amorphous Si73H27 at 2.272 g/cm³; ML-DFT-r2SCAN (remark: a learned potential made the glass); low-frequency dielectric constant 14.4
amorphous tellurium lead aluminum germanium oxide (Pb/(Te+Pb+Al+Ge) = 0.27, Al/(Te+Pb+Al+Ge) = 0.2, Ge/(Te+Pb+Al+Ge) = 0.13); ML-DFT-r2SCAN (remark: a learned potential made the glass); low-frequency dielectric constant 15.4
amorphous SiZrON (18.3 at.% Si, 17.5 at.% Zr, 49.4 at.% O and 14.8 at.% N); ML-DFT-r2SCAN (remark: a learned potential made the glass); low-frequency dielectric constant 13.2
amorphous Ti63P26Zr11 oxide; ML-DFT-r2SCAN (remark: a learned potential made the glass); low-frequency dielectric constant 18.0
amorphous GeCaON (28.3 at.% Ge, 13.3 at.% Ca, 35.6 at.% O and 22.8 at.% N); ML-DFT-r2SCAN (remark: a learned potential made the glass); low-frequency dielectric constant 11.5
amorphous Al74Ti19Hf7 oxide; ML-DFT-r2SCAN (remark: a learned potential made the glass); low-frequency dielectric constant 12.2
amorphous zinc hafnium oxide (Hf/(Zn+Hf) = 0.39); ML-DFT-r2SCAN (remark: a learned potential made the glass); low-frequency dielectric constant 16.3
amorphous Mg53Hf27Si20 oxynitride with 65% N; ML-DFT-r2SCAN (remark: a learned potential made the glass); low-frequency dielectric constant 14.6
amorphous titanium lanthanum indium tungsten oxide (La/(Ti+La+In+W) = 0.27, In/(Ti+La+In+W) = 0.26, W/(Ti+La+In+W) = 0.15); ML-DFT-r2SCAN (remark: a learned potential made the glass); low-frequency dielectric constant 21.2
amorphous tantalum aluminum hafnium oxide (Al/(Ta+Al+Hf) = 0.31, Hf/(Ta+Al+Hf) = 0.07); ML-DFT-r2SCAN (remark: a learned potential made the glass); low-frequency dielectric constant 14.3
amorphous germanium zirconium hafnium bismuth oxide (Zr/(Ge+Zr+Hf+Bi) = 0.21, Hf/(Ge+Zr+Hf+Bi) = 0.07, Bi/(Ge+Zr+Hf+Bi) = 0.04); ML-DFT-r2SCAN (remark: a learned potential made the glass); low-frequency dielectric constant 10.0
amorphous Zr75Bi25 oxide; ML-DFT-r2SCAN (remark: a learned potential made the glass); low-frequency dielectric constant 25.4
amorphous PbSiCaON (20.1 at.% Pb, 19.1 at.% Si, 12.4 at.% Ca, 4.4 at.% O and 44.1 at.% N); ML-DFT-r2SCAN (remark: a learned potential made the glass); low-frequency dielectric constant 16.4
amorphous Ta48Si45Hf7 oxide; ML-DFT-r2SCAN (remark: a learned potential made the glass); low-frequency dielectric constant 9.4
amorphous aluminum tin oxide (Al₀.₈₄Sn₀.₁₆O₁.₅₈); ML-DFT-r2SCAN (remark: a learned potential made the glass); low-frequency dielectric constant 9.8
amorphous Hf56Mo44 oxide; ML-DFT-r2SCAN (remark: a learned potential made the glass); low-frequency dielectric constant 15.3
amorphous Pb34Ta26Bi24Ti16 oxide; ML-DFT-r2SCAN (remark: a learned potential made the glass); low-frequency dielectric constant 24.1
amorphous La79Si21 oxynitride with 10% N; ML-DFT-r2SCAN (remark: a learned potential made the glass); low-frequency dielectric constant 22.9
amorphous calcium lanthanum aluminum oxide (La/(Ca+La+Al) = 0.33, Al/(Ca+La+Al) = 0.3); ML-DFT-r2SCAN (remark: a learned potential made the glass); low-frequency dielectric constant 16.3
amorphous SiAlCaON (17 at.% Si, 12.6 at.% Al, 11 at.% Ca, 50.5 at.% O and 8.9 at.% N); ML-DFT-r2SCAN (remark: a learned potential made the glass); low-frequency dielectric constant 8.4
amorphous Sb34As30S36; ML-DFT-r2SCAN (remark: a learned potential made the glass); low-frequency dielectric constant 21.2
amorphous silicon germanium aluminum oxide (Ge/(Si+Ge+Al) = 0.19, Al/(Si+Ge+Al) = 0.18); ML-DFT-r2SCAN (remark: a learned potential made the glass); low-frequency dielectric constant 4.57
amorphous titanium zirconium lutetium yttrium oxide (Zr/(Ti+Zr+Lu+Y) = 0.31, Lu/(Ti+Zr+Lu+Y) = 0.22, Y/(Ti+Zr+Lu+Y) = 0.13); ML-DFT-r2SCAN (remark: a learned potential made the glass); low-frequency dielectric constant 22.0
amorphous Ta50Zr32Al18 oxide; ML-DFT-r2SCAN (remark: a learned potential made the glass); low-frequency dielectric constant 17.8
amorphous YON (41.3 at.% Y, 52.3 at.% O and 6.5 at.% N); ML-DFT-r2SCAN (remark: a learned potential made the glass); low-frequency dielectric constant 19.2
amorphous Se-Sb-Te (4 at.% Sb and 3 at.% Te, balance Se); ML-DFT-r2SCAN (remark: a learned potential made the glass); low-frequency dielectric constant 10.0
amorphous Si-Mo (21 at.% Mo, balance Si, density 2.301 g/cm³); ML-DFT-r2SCAN (remark: a learned potential made the glass); low-frequency dielectric constant 18.7
amorphous zirconium hafnium yttrium oxide (Zr₀.₇₇Hf₀.₁₃Y₀.₁O₁.₉₅); ML-DFT-r2SCAN (remark: a learned potential made the glass); low-frequency dielectric constant 23.1
amorphous Sn52Si19Al18Nb11 oxide; ML-DFT-r2SCAN (remark: a learned potential made the glass); low-frequency dielectric constant 11.7
amorphous HfAlON (32.9 at.% Hf, 4.5 at.% Al, 42.6 at.% O and 20 at.% N); ML-DFT-r2SCAN (remark: a learned potential made the glass); low-frequency dielectric constant 21.7
amorphous Sb-Se-Zr-Ge (31 at.% Se, 20 at.% Zr and 8 at.% Ge, balance Sb); ML-DFT-r2SCAN (remark: a learned potential made the glass); low-frequency dielectric constant 29.3
amorphous Si78Ga22 oxide; ML-DFT-r2SCAN (remark: a learned potential made the glass); low-frequency dielectric constant 4.70